Machine-learning estimates, not calculations

ML-r2SCAN+rVV10 gives the GaS (0001)/MgF2 (110) interface a work of interfacial separation of 0.25 J/m^2. ML-r2SCAN+rVV10 gives the CaTi2O4 (001)/VB2 (10-11) interface a work of interfacial separation of 1.94 J/m^2.